{"compound": "CaKF3", "space_group": "Pmn21", "system": "(010) surface", "method": "ML-PBEsol", "surface energy [J/m2]": 0.38}
{"compound": "Zr3Nb8C7 (101)", "space_group": "C2/m, No. 12", "method": "ML-r2SCAN", "surface energy [J/m2]": 2.23}
{"compound": "Cd3SnS5 (011)", "space_group": "P1, No. 1", "method": "ML-r²SCAN+rVV10", "surface energy [J/m2]": 0.51}
{"compound": "LiSb (20-1)", "space_group": "P21/c, No. 14", "method": "ML-r2SCAN", "surface energy [J/m2]": 0.32}